Rough figures, taken from calculations and perturbed at random.

The entry for diffusion of the W<sub>Au</sub>-v<sub>Au</sub> complex in fcc gold (Fm-3m) records the approximate DFT (r2SCAN) energy required to form a vacancy as about 0.81 eV.
With the approximate DFT (r2SCAN) functional, the energy required to form a vacancy for diffusion of the Co<sub>Nb</sub>-v<sub>Nb</sub> complex in bcc niobium metal (Im-3m) works out to about 2.42 eV.
Next is W migration by the vacancy mechanism in Ag (Fm-3m, fcc, on Ag's site, paired with a vacancy of Ag) (remark: The lowest form has the vacancy as far from the guest as the definition allows, so they may repel, and be kept together only by the definition), where approximate DFT (r2SCAN) puts the energy required to form a vacancy at 0.83 eV.
Note on Mg migration by the vacancy mechanism in Nb (Im-3m, bcc, on Nb's site, paired with a vacancy of Nb): energy required to form a vacancy with approximate DFT (r2SCAN) is about 2.16 eV.
Applied to diffusion of the Ni<sub>Ta</sub>-v<sub>Ta</sub> complex in bcc tantalum metal (Im-3m), approximate DFT (r2SCAN) gives the energy required to form a vacancy as 3.46 eV.
Approximate DFT (r2SCAN) puts the energy required to form a vacancy for diffusion of the Al<sub>Pt</sub>-v<sub>Pt</sub> complex in fcc platinum (Fm-3m) at about 0.46 eV.
With approximate DFT (r2SCAN), the energy required to form a vacancy for Cu migration by the vacancy mechanism in Rh (Fm-3m, fcc, on Rh's site, paired with a vacancy of Rh) is about 1.46 eV.
The entry for diffusion of the Re<sub>Nb</sub>-v<sub>Nb</sub> complex in bcc niobium metal (Im-3m) records the approximate DFT (r2SCAN) energy required to form a vacancy as 2.70 eV.
Modelling diffusion of the Mg<sub>Pt</sub>-v<sub>Pt</sub> complex in fcc platinum (Fm-3m) with approximate DFT (r2SCAN), one finds that the energy required to form a vacancy is about 0.84 eV.
For the energy required to form a vacancy of diffusion of the Ta<sub>Ti</sub>-v<sub>Ti</sub> complex in hcp titanium (P6<sub>3</sub>/mmc), approximate DFT (r2SCAN) yields about 2.36 eV.
